# Estimates from a network trained on simulations for known or invented materials (not first-principles results)

TiOs deposited on GaAs(001) by ML-r2SCAN with HSE06 band edges (remark: this method failed a lab check) => Schottky barrier height for electrons 0.53 eV
ScNi2 deposited on GaAs(110) by ML-r2SCAN with HSE06 band edges (remark: this method failed a lab check) => Schottky barrier height for electrons 0.43 eV
TaIr3 on GaP(110) by ML-r2SCAN with HSE06 band edges (remark: this method failed a lab check) => Schottky barrier height for electrons 1.10 eV
Ti4P3 on AlN(0001) by ML-r2SCAN with HSE06 band edges (remark: this method failed a lab check) => Schottky barrier height for electrons 2.34 eV
Pd3B on GaAs(001) by ML-r2SCAN with HSE06 band edges (remark: this method failed a lab check) => Schottky barrier height for electrons 0.72 eV
CoGa3 deposited on SiGe(110) by ML-r2SCAN with HSE06 band edges (remark: this method failed a lab check) => Schottky barrier height for electrons 0.72 eV
TaIr3 deposited on β-Ga2O3(100) by ML-r2SCAN with HSE06 band edges (remark: this method failed a lab check) => Schottky barrier height for electrons 0.68 eV
Fe deposited on AlN(000-1) by ML-r2SCAN with HSE06 band edges (remark: this method failed a lab check) => Schottky barrier height for electrons 2.71 eV
AuCu3 deposited on AlGaAs2(110) by ML-r2SCAN with HSE06 band edges (remark: this method failed a lab check) => Schottky barrier height for electrons 0.99 eV
Ni3Si on BP(001) by ML-r2SCAN with HSE06 band edges (remark: this method failed a lab check) => Schottky barrier height for electrons 1.33 eV
VRh on AlGaAs2(001) by ML-r2SCAN with HSE06 band edges (remark: this method failed a lab check) => Schottky barrier height for electrons 0.90 eV
ScPd2Ga deposited on ZnO(10-10) by ML-r2SCAN with HSE06 band edges (remark: this method failed a lab check) => Schottky barrier height for electrons -0.31 eV
Y3Au2 deposited on AlGaN2(0001) by ML-r2SCAN with HSE06 band edges (remark: this method failed a lab check) => Schottky barrier height for electrons 1.22 eV
VGe2 deposited on ZnTe(110) by ML-r2SCAN with HSE06 band edges (remark: this method failed a lab check) => Schottky barrier height for electrons 1.19 eV
Fe3Ge deposited on InP(001) by ML-r2SCAN with HSE06 band edges (remark: this method failed a lab check) => Schottky barrier height for electrons 0.34 eV
ScGa2 on SiGe(110) by ML-r2SCAN with HSE06 band edges (remark: this method failed a lab check) => Schottky barrier height for electrons 0.53 eV
MoPt2Si3 deposited on AlGaN2(10-10) by ML-r2SCAN with HSE06 band edges (remark: this method failed a lab check) => Schottky barrier height for electrons 1.54 eV
HfRh deposited on GaN(000-1) by ML-r2SCAN with HSE06 band edges (remark: this method failed a lab check) => Schottky barrier height for electrons 0.75 eV
ScNi2Ga deposited on CdTe(001) by ML-r2SCAN with HSE06 band edges (remark: this method failed a lab check) => Schottky barrier height for electrons 0.10 eV
Au3Cu deposited on ZnO(000-1) by ML-r2SCAN with HSE06 band edges (remark: this method failed a lab check) => Schottky barrier height for electrons 0.94 eV
TiAl2 on ZnO(0001) by ML-r2SCAN with HSE06 band edges (remark: this method failed a lab check) => Schottky barrier height for electrons -0.80 eV
Zr3Ir deposited on AlGaN2(0001) by ML-r2SCAN with HSE06 band edges (remark: this method failed a lab check) => Schottky barrier height for electrons 0.95 eV
NbS deposited on Ge(111) by ML-r2SCAN with HSE06 band edges (remark: this method failed a lab check) => Schottky barrier height for electrons 0.44 eV
IrGe on diamond(110) by ML-r2SCAN with HSE06 band edges (remark: this method failed a lab check) => Schottky barrier height for electrons 4.48 eV